Estimates for ideal, clean interfaces

ML-predicted r²SCAN+rVV10 predicts that Pt2Ge(10-11)/Ag3PS4(100) (remark: this method failed a lab check: work of separation) has a work of separation (WoS) of 1.37 J/m².
ML-predicted r²SCAN+rVV10 gives CuAlS2(110)/Mg3Nb6O11(11-20) a work of separation (WoS) of 1.45 J/m².